These calculated values have been blurred a little, so none is exact

formula & space group & case & method & remark & result \\
\hline
HfO2 & Pca21 & complex of Sr at a Hf site and Zr at a Hf site & approximate HSE06 & - & neutral binding energy -0.19 eV \\
zinc-blende ZnS & F-43m & empty S lattice site in the first coordination shell of a single Na atom replacing Zn & approximate HSE06 & - & binding energy (positive if they attract) (Na_Zn(-1) + v_S(+2) → Na_Zn–v_S(+1)) 1.28 eV \\
beta-Ga2O3 & C2/m & nearest-neighbour pair of F on the O sublattice and Zn substituting for Ga & approximate HSE06 & - & transition level above valence band (+1/0) -0.07 eV \\
m-ZrO2 & - & substitutional Y on the Zr sublattice next to a F_i interstitial & approximate HSE06 & Y_Zr–F_i(0) can rearrange into a lower defect; the host may rearrange around Y_Zr–F_i(0); Y_Zr–F_i can rearrange into a lower defect; F_i(+1) can rearrange into a lower defect; F_i can rearrange into a lower defect & binding energy associated with Y_Zr(-1) + F_i(+1) → Y_Zr–F_i(0) 2.04 eV \\
tetragonal SrTiO3 & I4/mcm & Sc_Ti-V_Sr complex & approximate HSE06 & sensitive to the host's soft mode; the perfect host can distort, which the reference lacks; the host may rearrange around Sc_Ti–v_Sr(0) & transition level for 0/-3 relative to the VBM 1.1 eV \\
bixbyite Sc2O3 & - & single O vacancy next to a vacant O site & approximate HSE06 & - & binding energy (attraction positive) for v_O(0) + v_O(+1) → v_O–v_O(+1) 0.15 eV \\
silicon & - & Ti atom at an interstitial site in the +1 charge state, unpaired electrons: 3 & approximate r2SCAN & - & kinetic barrier to long-range diffusion (in all three dimensions) 1.66 eV \\
4H-SiC & P63mc & complex of substitutional P on the Si site and P substituting for Si at nearest-neighbour separation & approximate HSE06 & - & binding energy (positive if they attract) (P_Si(+1) + P_Si(+1) → P_Si–P_Si(+2)) -0.51 eV \\